Surrogate-model predictions

{"compound": "fcc Cu (111)/cubic Co2MnGa (111) junction", "method": "estimated r2SCAN+rVV10", "work of separation [J/m²]": 3.57}
{"compound": "Pm-3m PdCu3(100) on Fd-3m LuIr2(100)", "method": "estimated r2SCAN+rVV10", "work of separation [J/m²]": 4.01}